Predictions of a model fitted to DFT for real and hypothetical materials (not first-principles results):

ML-r²SCAN run on rhombohedral Fe10Cu9Si15Ge6 [R-3, rhombohedral] finished: shear modulus = 81 GPa
ML-r2SCAN+rVV10 with HSE06 band edges run on cubic Ir(100)/cubic BaO(100) contact (remark: this method failed a lab check) finished: n-type barrier height = 1.2 eV
an ML model of the study of a defect (r2SCAN, against HSE06's band edges) run on monoclinic zinc diphosphide (ZnP2) [P2_1/c, monoclinic], S substituting for P (remark: further charges may be stable) finished: defect formation enthalpy at mid-gap EF under the growth conditions most favourable to the defect = 1.7 eV
ML-GGA-PBEsol run on tetragonal La2Nb3NiO12 [I-4c2, tetragonal] finished: predicted band gap = 0.1 eV
ML-r²SCAN run on monoclinic Sr2SnGeS4(010) slab [Cm, monoclinic] finished: E_ads(F) from r2SCAN = -1.0 eV
ML-r2SCAN+rVV10 with HSE06 band edges run on hexagonal Al5C3N(0001) on top of rhombohedral RbErO2(0001) (remark: 4f levels left out) finished: valence band offset ΔEv (positive if lower in the substrate) = -1.7 eV
ML-r²SCAN run on hexagonal Dy3CuGeS7(11-20) slab [P6_3, hexagonal], from the bulk band edges (remark: 4f levels left out) finished: ionisation energy = 4.6 eV
ML-r2SCAN+rVV10 with HSE06 band edges run on monoclinic V2O3(MoO3)2 [P2_1/c, monoclinic], Ti substituting for vanadium (remark: further charges may be stable) finished: (-/0) level relative to the valence band maximum = 1.1 eV